# Approximate values from a learned model for materials that may not exist (not first-principles results)

Crystal & Symmetry & Case & Method & Remark & Result \\
\hline
Ti₃BGeSi₄(010) slab & Cmcm, #63 & - & ML-RPBE & - & Ead of N using RPBE -0.2 eV \\
ordered In₀.₇₅Ga₀.₂₅As & P4̄3m, #215 & Hᵢ center & an ML model of the study of a defect (r2SCAN+rVV10, against HSE06's band edges) & further charges may be stable & defect formation energy for a midgap Fermi level, minimized over the allowed atomic chemical potentials 1.5 eV \\
zinc oxide (0001̄)–tungsten diboride interface & - & - & ML-r2SCAN meta-GGA & - & interface energy per unit area 0.5 J/m2 \\
MgSi₄C₄ & P6̄m2, #187 & - & ML-r2SCAN meta-GGA & - & bulk modulus B0 190 GPa \\
platinum diselenide monolayer contacted by niobium nitride (100) & - & - & ML-r2SCAN+rVV10 & - & unrelaxed interfacial cleavage energy 1.5 J/m2 \\
Cu₂HgGeTe₂S₂ & C2, #5 & - & ML-HSE06 hybrid DFT & - & predicted bandgap energy 0.7 eV \\
CaNaCuTeS2 & Cmcm & - & ML-r2SCAN meta-GGA & without LO-TO splitting & highest optical phonon frequency at Γ 302 cm^-1 \\
non-crystalline Si₁₄As₃₂Sb₂₀Se₆S₂₈ & - & - & an ML model of a learned potential & - & specific mass 3.8 g/cm3 \\
non-crystalline (Al₂O₃)₀.₆₄(Ta₂O₅)₀.₃₆ & - & - & ML-r2SCAN+rVV10 & a learned potential made the glass & energy of formation ΔEf -3.1 eV per atom \\
NdSb3O9 & Cc & - & ML-r2SCAN meta-GGA & - & formation energy -1.9 eV per atom \\
BaTlVZnCl₇F₅ & Pmc2₁, #26 & - & ML-r2SCAN+rVV10 & - & predicted bandgap energy 1.1 eV \\
ordered GdTeBr₀.₅Cl₀.₅ & Cmmm, #65 & - & ML-r2SCAN+rVV10 & - & formation energy -1.9 eV per atom \\
Cs₂Al₈Fe₄WO₂₆ & P2₁, #4 & - & ML-r2SCAN meta-GGA & - & high-frequency relative permittivity 4.2 \\
ScSi₂(021) slab & Cmcm, #63 & - & ML-RPBE & - & Ead of Cl using RPBE -1.3 eV \\
La₂Pt₂In(100) slab & P4/mbm, #127 & - & ML-RPBE & - & Ead of N using RPBE -0.3 eV \\
a-Al₇₂Mg₁₆Si₁₂ & - & - & ML-r2SCAN meta-GGA & a learned potential made the glass; the modulus is about 15% above a fully relaxed glass's & E 76 GPa \\
Ba6Ga2Si2Sn2Au13 & C2/c & - & ML-r2SCAN meta-GGA & - & G-modulus 20 GPa \\
non-crystalline Ge₂₈Te₄₇S₂₅ & - & - & ML-r2SCAN+rVV10 & a learned potential made the glass & gravimetric density 4.6 g/cm3 \\
aluminum arsenide (001)–Hf₂Ga₃ interface & - & - & ML-r2SCAN with HSE06 band edges & this method failed a lab check & n-type Schottky barrier 0.8 eV \\
CaAgZnGe₂ & I4̄m2, #119 & - & ML-r2SCAN meta-GGA & - & G-modulus 38 GPa \\
a-Al₂O₃ covered by Si₃La & - & - & ML-r2SCAN meta-GGA & a learned potential made the glass; this method failed a lab check & effective gate work function φm,eff 3.5 eV \\
non-crystalline (SiO₂)₀.₄₅₅(MgO)₀.₄₀₉(Al₂O₃)₀.₀₆₈(La₂O₃)₀.₀₆₈ & - & - & an ML model of a learned potential & - & specific mass 3.2 g/cm3 \\
a-SiO₂/(Na,Nb)Ox/a-HfO₂ (Na:Nb = 75:25 in the interlayer) & - & - & ML-r2SCAN meta-GGA & a learned potential made the glass; this method failed a lab check; the HfO2 is largely crystalline & ΔVth -1.37 V \\
Th₂Ga₄Co₆Si₃Ge₄ & Cmcm, #63 & - & ML-r2SCAN meta-GGA & - & G-modulus 87 GPa \\